Properties predicted by machine learning (not simulated directly).

compound	functional	remark	work of separation [J/m²]
Sb(0001)–LaScO3(001) (orthorhombic perovskite structure) interface	ML-r2SCAN+rVV10	this method failed a lab check	0.39
Ca(001)–Nb2C(01−12) (anti-CdI2 structure) interface	ML-r2SCAN+rVV10	this method failed a lab check	1.93
Cd(0001)–C-terminated MoC(0001) (tungsten carbide structure) interface	ML-r2SCAN+rVV10	this method failed a lab check	2.18
Mg(0001) on Zr-ended SrZrO3(010) (orthorhombic perovskite structure)	ML-r2SCAN+rVV10	this method failed a lab check	0.86
Pd(111) on MoB(112) (α-MoB structure)	ML-r2SCAN+rVV10	this method failed a lab check	4.22
Al3Sc(111)–CaMoO4(001) (scheelite structure) interface	ML-r2SCAN+rVV10	this method failed a lab check	1.03
Pt(001)–V-terminated VB2(0001) (aluminium diboride structure) interface	ML-r2SCAN+rVV10	this method failed a lab check	6.11
Sr(111) on C(110) (diamond structure)	ML-r2SCAN+rVV10	this method failed a lab check	2.83
Ba(110)–BaO(110) (rock salt structure) interface	ML-r2SCAN+rVV10	this method failed a lab check	1.04
TiN(001) on ScPO4(100) (zircon structure)	ML-r2SCAN+rVV10	this method failed a lab check	0.69
Os(0001)–BaO(001) (rock salt structure) interface	ML-r2SCAN+rVV10	this method failed a lab check	0.98
CuAu(101)–BaO-terminated BaZrO3(001) (cubic perovskite structure) interface	ML-r2SCAN+rVV10	this method failed a lab check	0.80
Pd(001) on WB(112) (α-MoB structure)	ML-r2SCAN+rVV10	this method failed a lab check	4.28
Tl(0001)–Al2SiO5(001) (andalusite structure) interface	ML-r2SCAN+rVV10	this method failed a lab check	0.55
Ni(001)–Si-terminated RuSi(111) (caesium chloride structure) interface	ML-r2SCAN+rVV10	this method failed a lab check	3.95
Nb(110)–Ti-terminated Ti3SiC2(0001) (312 MAX structure) interface	ML-r2SCAN+rVV10	this method failed a lab check	4.49
Co(0001) on Ti-ended Ti2AlC(0001) (211 MAX structure)	ML-r2SCAN+rVV10	this method failed a lab check	5.10
K(110) on TiSi(001) (FeB structure)	ML-r2SCAN+rVV10	this method failed a lab check	0.82
Cu3Au(111)–NiGe(111) (MnP structure) interface	ML-r2SCAN+rVV10	this method failed a lab check	2.51
K(110) on ScN(001) (rock salt structure)	ML-r2SCAN+rVV10	this method failed a lab check	0.37
Bi(0001) on NbB(111) (CrB structure)	ML-r2SCAN+rVV10	this method failed a lab check	1.32
Os(0001)–Pd2Si(0001) (Fe2P structure) interface	ML-r2SCAN+rVV10	this method failed a lab check	3.67
Os(0001)–Sc2O3(110) (bixbyite structure) interface	ML-r2SCAN+rVV10	this method failed a lab check	1.53
Na(110) on ZnF2(100) (rutile structure)	ML-r2SCAN+rVV10	this method failed a lab check	1.03